Machine-learning estimates, not calculations

F-43m GaSb(111)A on F-43m AlSb(111)B
functional: ML-predicted r²SCAN+rVV10
work of separation: 2.1 J m-2

orthorhombic BaZnF₄(010) on cubic BAs(110)
functional: ML-predicted r²SCAN+rVV10
work of separation: 0.4 J m-2

cubic ErSb(100) on tetragonal CdZnTe₂(112) [zincblende (110)]
functional: ML-predicted r²SCAN+rVV10
remark: this method failed a lab check: work of separation
work of separation: 0.5 J m-2

cubic TiW(111) [bcc (111)] on C15 LuIr₂(111)
functional: ML-predicted r²SCAN+rVV10
work of separation: 5 J m-2